Estimates, from a fitted model

Columns: ML-estimated atomic volume [Å³ per atom]; ML-estimated linear thermal expansion coefficient [ppm/°C]; ML-estimated heat conductivity [W/(m K)]; ML-estimated hardness [GPa]
CaPd(BO3)2 is 10.43, 8.6, 10.1, 8.0
EuO3Ru is 11.75, 8.4, 4.80, 10.7
ordered Mg0.5Zn0.5Ge2O5 (No. 130) is 11.60, 5.9, 3.80, 9.1
PSeCl3F6 is 19.52, 31.9, 0.93, 1.05
Sr2SeO is 23.7, 14.4, 4.14, 2.60
Pr10B0.66Al1.34Br15 is 32.1, 22.5, 0.60, 1.98
MnPH9Ru6I3 is 14.04, 16.3, 3.26, 3.23
RbSeO3 is 18.13, 44.1, 1.08, 1.47
EuPtSe2O8 is 14.03, 12.2, 2.96, 4.61
Rb2AgAuCl6 is 28.6, 34.0, 0.70, 0.91
C2I5O is 33.4, 31.1, 1.12, 1.23
Na2SrMgAs2S8 is 23.7, 19.3, 1.15, 1.71
indium(III) chloride is 26.5, 29.6, 1.69, 0.68
Mg2Zn5Si4P10 is 19.44, 6.0, 7.0, 9.1
YbTePH6O5F is 11.30, 16.7, 1.72, 2.75
SrMnIrS6 (No. 149) is 20.7, 10.1, 3.66, 3.52
Sr3Ge2Sb4 is 31.6, 15.1, 1.46, 2.70
H5C10S2BrCl2 is 14.17, 30.6, 2.55, 1.57
YTeClO3 is 19.00, 13.2, 2.04, 2.70
K2CrH12Te2O14 is 10.63, 23.5, 1.38, 1.57
Rb2TbSi4AuO12 is 15.64, 9.6, 1.94, 7.0
Gd2PdAl4Ge2 is 19.69, 12.6, 14.4, 4.17
SiAg3.84Li0.16O4 (P42/n) is 14.19, 13.5, 1.08, 2.54
CeZnN2 (No. 2) is 13.50, 9.2, 7.7, 9.0
TeH2Al6Br2Si2 is 21.8, 14.5, 2.88, 3.12
H5C12I5 (P-1) is 18.13, 28.7, 3.32, 1.93
Rb3Mg20In14 is 25.7, 25.9, 20.5, 1.85
TlZnCl3 (No. 62) is 26.8, 25.5, 0.52, 0.64
CaNiH8F6O4 is 9.30, 21.8, 1.49, 1.92
Li2Zn3K10S3O18 is 15.14, 25.0, 0.97, 2.33
AlTe2SeN2Cl5 is 27.3, 26.3, 0.98, 1.01
Na3AlI5.3Br0.7 is 37.2, 38.9, 0.413, 0.68